Estimates, from a fitted model

Columns: ML-estimated thermal conductivity [W/(m K)]; ML-estimated formation energy [eV/atom]
Ba0.26O3SnSr0.74, 3.2 -2.60
Hf₄Ni₃Ge₆, 9 -0.70
Cd₀.₇₇Mg₀.₂₃Se, 3.2 -0.89
Zr₀.₈₅Ti₀.₁₅ZnSb, 13 -0.61
Sr₃Mg₂Si₈Hg₃P₁₆, 2.7 -0.51
CuCr₁.₅₇Sn₀.₄₃S₄, 1.6 -0.75
Ca₃Mg₂Mn₂Sb₆, 1.4 -0.66
Zr1.12Ir0.98Sb0.846As0.054, 7.0 -1.01
KLi6RuO6, 2.6 -1.87
tetragonal SrFBaBiSe₃ (space group P4/nmm, tetragonal), 0.67 -1.95
Sm₃Ga₅Te₁₂, 0.8 -0.90
Ge₂Ru, 6.1 -0.27
Rb6Mg9Ni2S14, 1.4 -1.48
K₃SbTe₄, 0.73 -0.77
Cs₂Zr₀.₉₉₂Te₀.₀₀₈Cl₆, 0.71 -2.31
CdSnP0.9As1.1, 4.0 -0.17